compound; space group; system; method; remark; result
CdGeAs2; I-42d; (103) surface; ML-DFT-r2SCAN; -; E_surf 0.66 J m-2
Ag5PtPb; P-31c; -; ML-DFT-r2SCAN; -; formation energy 0.00 eV atom⁻¹
FeRu7; P-6m2; Ru migration by the vacancy mechanism, path: the easiest; ML-r2SCAN on a learned potential's paths; -; diffusion barrier 1.99 eV
Al2F12Sr3; No. 58; -; ML-DFT-r2SCAN; -; static dielectric constant κ 7.6
amorphous MgSrO2 on 4H-SiC; -; -; ML-r2SCAN with hybrid band edges; "a learned potential made the glass; this method failed a lab check"; conduction-band offset ΔEc (insulator relative to the semiconductor) -0.22 eV
InK2Te3 (021) surface; No. 9; -; ML-r2SCAN+rVV10; -; E_surf 0.29 J m-2
P6/mmm SrAg5(0001)/Pm-3m ruthenium aluminide (110) junction; -; -; ML-r2SCAN+rVV10; this method failed a lab check; interfacial work of separation 2.61 J m-2
chromium sesquioxide (10-11) surface; No. 166; -; ML-r2SCAN+rVV10; -; ionization energy 5.41 eV